Values estimated by a neural network for real and hypothetical materials (not simulated directly)

Within ML-r2SCAN+U and HSE06, BaMnB2O5 (P21/c) is found to have a strongest infrared line's intensity of 1546 km/mol.